# Estimates from a network trained on simulations for possibly hypothetical materials

We ran ML-r²SCAN+rVV10 with HSE06 band edges on P-6m2 zirconium monotelluride (10-11)/I41/amd scandium vanadate (100) (remark: this method failed a lab check) and found that its electron barrier is 0.3 eV.
When P4/mmm NbRu(111) on F-43m CdSe(100) is calculated with ML-r²SCAN+rVV10 with HSE06 band edges (remark: this method failed a lab check), the electron barrier is 0.2 eV.
We ran ML-r²SCAN+rVV10 with HSE06 band edges on Pm-3m HoRh(100) on R-3m Ba3V2O8(0001) (remark: this method failed a lab check; 4f levels left out) and found that its electron barrier is 0.7 eV.
When Fm-3m lead(110)/Fm-3m calcium sulfide (100) is calculated with ML-r²SCAN+rVV10 with HSE06 band edges (remark: this method failed a lab check), the electron barrier is 1.2 eV.
When Fm-3m Pb(110) on P-3m1 MgBr2(0001) is calculated with ML-r²SCAN+rVV10 with HSE06 band edges (remark: this method failed a lab check), the electron barrier is 1.2 eV.
We ran ML-r²SCAN+rVV10 with HSE06 band edges on Fm-3m silver(100)/P63/mmc YCuO2(11-20) (remark: this method failed a lab check) and found that its electron barrier is 2.2 eV.
We ran ML-r²SCAN+rVV10 with HSE06 band edges on P-62m tantalum nitride (10-10)/C2/c yttrium orthosilicate (20-1) (remark: this method failed a lab check) and found that its electron barrier is 2.0 eV.
We ran ML-r²SCAN+rVV10 with HSE06 band edges on Im-3m sodium(100)/I4/mmm tin(IV) fluoride (001) (remark: this method failed a lab check) and found that its electron barrier is -0.1 eV.